Machine-learning estimates, not calculations

Pm-3m ScPt(110) on Pm-3m MgAu(110) by surrogate r2SCAN+rVV10 -> work of separation 2.4 J/m²
V3S(100)/Mo(100) junction by surrogate r2SCAN+rVV10 -> work of separation 4.9 J/m²